Calculated results with some random noise added

At the approximate HSE06 level, a complex of N in place of one Se atom and P on the Se site in bulk 2H-WSe2 shows a fixed-charge binding energy (q = -1) of 0.14 eV.

According to approximate HSE06, the Mg_In-W_In complex in bixbyite In2O3 has a binding energy of the neutral pair of 3.54 eV.

According to approximate HSE06, the S_Ge substitutional defect in the first coordination shell of B occupying one Ge site in germanium has an equilibrium binding energy at the conduction band's bottom of -0.07 eV.

According to approximate HSE06, Nb on Hf's site next to interstitial H in monoclinic HfO2 has a stabilization energy of the pair in Nb_Hf(0) + H_i(+1) → Nb_Hf–H_i(+1) of 0.17 eV.

At the approximate HSE06 level, B on Si's site next to N on Si's site in diamond cubic Si (Fd-3m) shows a binding energy (positive if they attract) (B_Si(-1) + N_Si(+1) → B_Si–N_Si(0)) of 0.19 eV.

According to approximate HSE06, substitutional Ti on the Ga site paired with In occupying one Ga site at nearest-neighbour distance in beta-Ga2O3 (C2/m) has a binding energy of the +1 complex of 0.11 eV.

According to approximate HSE06, the 1NN complex of interstitial O with Ge substituting for Y in bixbyite Y2O3 (remark: the host may rearrange around Ge_Y–O_i(+3)) has a binding energy (positive if they attract) (Ge_Y(+1) + O_i(+2) → Ge_Y–O_i(+3)) of 0.69 eV.

At the approximate HSE06 level, the S_N-Sn_Ga pair in wurtzite GaN shows a E_B (neutral) of -1.24 eV.